Machine-learning estimates, not calculations

When Fm-3m Ag(110) on F-43m ScPtSb(110) is calculated with ML-r2SCAN+rVV10 (remark: this method failed a lab check: work of separation), the ideal work of separation (W_sep) is 1.78 J m-2.
We ran ML-r2SCAN+rVV10 on P-6m2 WC(11-20) on top of R-3m B6P(10-11) (remark: this method failed a lab check: work of separation) and found that its ideal work of separation (W_sep) is 3.78 J m-2.
When Pm-3m YPd3(100) on top of I4/mmm Pt2Si(100) is calculated with ML-r2SCAN+rVV10, the ideal work of separation (W_sep) is 3.23 J m-2.
When Pm-3m BaMoO3(100) on top of P2_13 CoSi(100) is calculated with ML-r2SCAN+rVV10, the ideal work of separation (W_sep) is 1.92 J m-2.
We ran ML-r2SCAN+rVV10 on I4/mmm Ca4Bi2O(001) on top of Fm-3m PbS(100) and found that its ideal work of separation (W_sep) is 0.58 J m-2.
We ran ML-r2SCAN+rVV10 on Im-3m Cr(100) on top of Pnma Ru4Si3(001) and found that its ideal work of separation (W_sep) is 4.1 J m-2.
We ran ML-r2SCAN+rVV10 on P6_3/mmc BN(0001) on top of R-3c InF3(0001) and found that its ideal work of separation (W_sep) is 0.29 J m-2.
When Pm-3m Ti3AlN(110) on Pm-3m NiAl(110) is calculated with ML-r2SCAN+rVV10, the ideal work of separation (W_sep) is 3.89 J m-2.
When Fdd2 Y3Ge5(010) on P3121 BaZnO2(10-10) is calculated with ML-r2SCAN+rVV10 (remark: this method failed a lab check: work of separation), the ideal work of separation (W_sep) is 1.85 J m-2.
When R-3m NaLuS2(10-14) on top of Pm-3m BaSnO3(110) is calculated with ML-r2SCAN+rVV10, the ideal work of separation (W_sep) is 0.96 J m-2.
We ran ML-r2SCAN+rVV10 on I4_1/amd Sn(101) on top of P4/nmm CuMnAs(100) and found that its ideal work of separation (W_sep) is 1.53 J m-2.
When Pca21 HfO2(100) on P63mc CuI(11-20) is calculated with ML-r2SCAN+rVV10, the ideal work of separation (W_sep) is 0.36 J m-2.